{"compound": "InAl31Sb8As24", "space_group": "R3m", "method": "ML-r2SCAN+rVV10", "formation energy per atom [eV per atom]": -0.49}